{"formula": "CaMgBi2O7", "sg": "Imma", "case": "native O interstitial", "xc": "ML-r²SCAN with HSE06 band edges", "remark": "further charges may be stable", "(0/+) thermodynamic transition level above the valence band edge [eV]": 1.2}
{"formula": "Mg2TiO4", "sg": "P4122", "case": "interstitial H", "xc": "ML-DD-RSH-CAM", "remark": "further charges may be stable", "(0/+) thermodynamic transition level above the valence band edge [eV]": 5.1}
{"formula": "Ta2Ni3Se8", "sg": "Pbam", "case": "substitutional W impurity at the Ta site", "xc": "ML-r²SCAN with HSE06 band edges", "remark": "further charges may be stable", "(0/+) thermodynamic transition level above the valence band edge [eV]": 0.8}
{"formula": "Ge2(CN2)N2", "sg": "Aea2", "case": "missing Ge atom", "xc": "ML-HSE06", "remark": "further charges may be stable", "(0/+) thermodynamic transition level above the valence band edge [eV]": 1.7}
{"formula": "Bi3YSn2Se8", "sg": "C2/m", "case": "substitutional Cl impurity at the Se site", "xc": "ML-HSE06", "remark": "further charges may be stable", "(0/+) thermodynamic transition level above the valence band edge [eV]": 0.9}
{"formula": "CsSbH2Cl8", "sg": "P-1", "case": "substitutional Te impurity at the Sb site", "xc": "ML-r²SCAN+rVV10 with HSE06 band edges", "remark": "further charges may be stable", "(0/+) thermodynamic transition level above the valence band edge [eV]": 1.6}
{"formula": "InGa2AlO6", "sg": "Pbca", "case": "missing In atom", "xc": "ML-HSE06", "remark": "further charges may be stable", "(0/+) thermodynamic transition level above the valence band edge [eV]": 1.2}
{"formula": "orthorhombic SrZrO3", "sg": "Pnma", "case": "missing O atom", "xc": "ML-DD-RSH-CAM", "remark": "further charges may be stable", "(0/+) thermodynamic transition level above the valence band edge [eV]": 5.5}
{"formula": "MgSe2O5", "sg": "Pbcn", "case": "substitutional Al impurity at the Mg site", "xc": "ML-r²SCAN with HSE06 band edges", "remark": "further charges may be stable", "(0/+) thermodynamic transition level above the valence band edge [eV]": 2.8}
{"formula": "La4GdO7", "sg": "Cm", "case": "substitutional F impurity at the O site", "xc": "ML-r²SCAN with HSE06 band edges", "remark": "further charges may be stable", "(0/+) thermodynamic transition level above the valence band edge [eV]": 1.3}
{"formula": "ZnGeP2", "sg": "I-42d", "case": "Ge-on-P antisite", "xc": "ML-DD-RSH-CAM", "remark": "further charges may be stable", "(0/+) thermodynamic transition level above the valence band edge [eV]": 0.1}
{"formula": "Ca3SiO", "sg": "Imma", "case": "substitutional Cr impurity at the Ca site", "xc": "ML-r²SCAN with HSE06 band edges", "remark": "further charges may be stable", "(0/+) thermodynamic transition level above the valence band edge [eV]": 0.1}
{"formula": "Ga(ClO3)3", "sg": "P63", "case": "native O interstitial", "xc": "ML-r²SCAN with HSE06 band edges", "remark": "further charges may be stable", "(0/+) thermodynamic transition level above the valence band edge [eV]": 1.7}
{"formula": "Y3SbO7", "sg": "P21/c", "case": "missing O atom", "xc": "ML-DD-RSH-CAM", "remark": "further charges may be stable", "(0/+) thermodynamic transition level above the valence band edge [eV]": 3.9}
{"formula": "NaTl2US4", "sg": "P-1", "case": "Na-on-U antisite", "xc": "ML-HSE06", "remark": "further charges may be stable", "(0/+) thermodynamic transition level above the valence band edge [eV]": 0.5}
{"formula": "ZnBeTi2N4", "sg": "I-4", "case": "missing Ti atom", "xc": "ML-HSE06", "remark": "further charges may be stable", "(0/+) thermodynamic transition level above the valence band edge [eV]": 1.8}
{"formula": "MgP2", "sg": "P43212", "case": "missing P atom", "xc": "ML-r²SCAN with HSE06 band edges", "remark": "further charges may be stable", "(0/+) thermodynamic transition level above the valence band edge [eV]": 1.1}
{"formula": "In3AlO6", "sg": "R-3", "case": "In-on-Al antisite", "xc": "ML-r²SCAN with HSE06 band edges", "remark": "further charges may be stable", "(0/+) thermodynamic transition level above the valence band edge [eV]": 0.5}
{"formula": "Ag2In2TeS3", "sg": "P-1", "case": "substitutional Sn impurity at the In site", "xc": "ML-HSE06", "remark": "further charges may be stable", "(0/+) thermodynamic transition level above the valence band edge [eV]": 1.3}
{"formula": "ZnGa2O4", "sg": "Imma", "case": "Al on Zn's site", "xc": "ML-r²SCAN with HSE06 band edges", "remark": "further charges may be stable", "(0/+) thermodynamic transition level above the valence band edge [eV]": 3.3}
{"formula": "RuTe2", "sg": "Pnnm", "case": "substitutional F impurity at the Te site", "xc": "ML-r²SCAN with HSE06 band edges", "remark": "further charges may be stable", "(0/+) thermodynamic transition level above the valence band edge [eV]": 0.1}
{"formula": "BN", "sg": "P63mc", "case": "substitutional Si impurity at the B site", "xc": "ML-r²SCAN with HSE06 band edges", "remark": "further charges may be stable", "(0/+) thermodynamic transition level above the valence band edge [eV]": 5.8}
{"formula": "SrTeSe2", "sg": "Pmn21", "case": "Sr vacancy", "xc": "ML-r²SCAN+rVV10 with HSE06 band edges", "remark": "further charges may be stable", "(0/+) thermodynamic transition level above the valence band edge [eV]": 0.2}
{"formula": "C7H8CuN4S2", "sg": "P-1", "case": "interstitial C", "xc": "ML-r²SCAN with HSE06 band edges", "remark": "further charges may be stable", "(0/+) thermodynamic transition level above the valence band edge [eV]": 1.0}
{"formula": "Ce4Si2SnS12", "sg": "R3c", "case": "native Si interstitial", "xc": "ML-HSE06", "remark": "further charges may be stable", "(0/+) thermodynamic transition level above the valence band edge [eV]": 1.6}
{"formula": "Ca3MgNb2O9", "sg": "P-3m1", "case": "substitutional Ti impurity at the Nb site", "xc": "ML-r²SCAN with HSE06 band edges", "remark": "further charges may be stable", "(0/+) thermodynamic transition level above the valence band edge [eV]": 0.9}
{"formula": "Mg2SnGeN4", "sg": "Pmn21", "case": "interstitial Li", "xc": "ML-HSE06", "remark": "further charges may be stable", "(0/+) thermodynamic transition level above the valence band edge [eV]": 2.7}
{"formula": "ScVO4", "sg": "I41/a", "case": "interstitial Al", "xc": "ML-r²SCAN with HSE06 band edges", "remark": "further charges may be stable", "(0/+) thermodynamic transition level above the valence band edge [eV]": 3.0}
{"formula": "Rh2O3(II)-type Ga2O3", "case": "substitutional Sn impurity at the Ga site", "xc": "ML-HSE06", "remark": "further charges may be stable", "(0/+) thermodynamic transition level above the valence band edge [eV]": 4.4}
{"formula": "HgCdSeTe", "sg": "R3m", "case": "La on Hg's site", "xc": "ML-r²SCAN+rVV10 with HSE06 band edges", "remark": "further charges may be stable", "(0/+) thermodynamic transition level above the valence band edge [eV]": 0.4}
{"formula": "Be2(NH3)B4N4F4", "sg": "R3", "case": "missing H atom", "xc": "ML-r²SCAN with HSE06 band edges", "remark": "further charges may be stable", "(0/+) thermodynamic transition level above the valence band edge [eV]": 0.9}
{"formula": "CaV2O6", "sg": "Pnma", "case": "substitutional Ho impurity at the Ca site", "xc": "ML-DD-RSH-CAM", "remark": "further charges may be stable; 4f levels left out", "(0/+) thermodynamic transition level above the valence band edge [eV]": 3.5}